# Surrogate-model predictions for possibly hypothetical materials (not calculations)

AgAsBr<sub>5</sub>Ca<sub>2</sub>Y (R-3m) was studied in ML-DFT (r2SCAN), where its optical dielectric constant calculated with r2SCAN equals 4.31.

Within ML-DD-RSH-CAM, Al on Mg's site in Cu2MgSiSe2S2 (Fmm2) (remark: further charges may be stable) is found to have a charge-state transition level (+/0) referenced to the VBM of 2.48 eV.